Estimates for ideal, clean interfaces

At the ML-r2SCAN+rVV10 level, P4/mmm MnPd(101) on P63/mmc Lu(10-11) shows a work of separation of 3.4 J/m².
At the ML-r2SCAN+rVV10 level, Pm-3m TbHg(100) on P63/mmc Nd(0001) shows a work of separation of 2.3 J/m².
According to ML-r2SCAN+rVV10, R-3c CaCO3(10-11) covered by P6_3/mmc Cr2AlC(0001) (remark: this method failed a lab check: work of separation) has a work of separation of 0.8 J/m².
At the ML-r2SCAN+rVV10 level, Cmcm NaAlF4(010) covered by Cmcm ZrSi(010) (remark: this method failed a lab check: work of separation) shows a work of separation of 0.3 J/m².
At the ML-r2SCAN+rVV10 level, an AgMg(110)/baddeleyite-structured HfO2(111) stack (remark: this method failed a lab check: a work of adhesion's change between two substrates) shows a work of separation of 0.9 J/m².
At the ML-r2SCAN+rVV10 level, Fd-3m HfMo2(110) on Immm RbO(001) (remark: this method failed a lab check: work of separation) shows a work of separation of 0.4 J/m².
According to ML-r2SCAN+rVV10, Au(001) on LaOCl(001) (matlockite structure) (remark: this method failed a lab check: a work of adhesion's change between two substrates) has a work of separation of 0.5 J/m².
According to ML-r2SCAN+rVV10, F-43m ZnSe(111)B covered by Fd-3m Ge(111) has a work of separation of 0.9 J/m².